amorphous Sb₁₀Si₃Te₅₀Se₃₇; ML-HSE06 (remark: a learned potential made the glass); estimated band gap Eg excluding band-tail states 1.36 eV
monoclinic Ga₂SrSb₂ (space group P2/m, #10); ML-r2SCAN; formation energy per atom -0.59 eV/atom
triclinic Sr₁₀Fe₅TeMo₄S₃₀ (space group P1̄, #2), neutral sulfur-site vacancy (V(S)), S-rich; ML-r2SCAN+U; E_f 0.42 eV
orthorhombic Ti₃SnO₈ (space group Immm, #71); ML-HSE06 with spin-orbit coupling where it matters, over all directions; electron band mass 1.12 m₀
hexagonal HfB₂(101̄1)/orthorhombic CuSbS₂(001) contact; ML-r2SCAN+rVV10 with HSE06 band edges (remark: this method failed a lab check); Schottky barrier Φn 0.67 eV
rhombohedral AgIn₆ (space group R3̄, #148), (101̄0) face; ML-r2SCAN; work function 4.01 eV
BaO-terminated cubic perovskite-type BaSnO₃(001)–Cd(0001) interface; ML-r2SCAN+rVV10 (remark: this method failed a lab check); work of separation W_sep 0.59 J/m²
Mg4Zn7Si7Sn8O40 (space group Pnnm); ML-HSE06; estimated Eg 2.96 eV
amorphous Si₀.₇Sr₀.₂₅B₀.₀₅O₁.₂₅₅N₀.₃₁₄; ML-r2SCAN (remark: a learned potential made the glass); εs 7.39
LaAsO4 (space group P21/c); ML-r2SCAN+U; K0 108 GPa
amorphous Ni56P25Co19; ML-r2SCAN (remark: a learned potential made the glass); per-atom formation energy -0.28 eV/atom
K2ZrF6 (space group Cmcm); ML-r2SCAN; formation energy per atom -3.70 eV/atom
ZrC on ZnS(110); ML-r2SCAN; γ_int 0.02 J/m²
orthorhombic ZrHf₂Sc₂Si₃ (space group Cmcm, #63), (0 0 1) face; ML-r2SCAN; work function 3.19 eV
ZrSi48 (space group Pmm2); ML-r2SCAN; orientation-averaged linear expansion coefficient α(300 K) 3.4 10⁻⁶/K
amorphous Ge₃₇As₁₇Se₃₃S₁₃; ML-r2SCAN+D3 (remark: a learned potential made the glass); ΔE_form -0.10 eV/atom